Machine-learning estimates, not calculations

formula  functional  remark  ideal work of separation (W_sep) [J m⁻²]
hexagonal NbN(10-10) grown on rhombohedral KNdTe2(0001)  ML-predicted r²SCAN+rVV10  this method failed a lab check: work of separation  0.4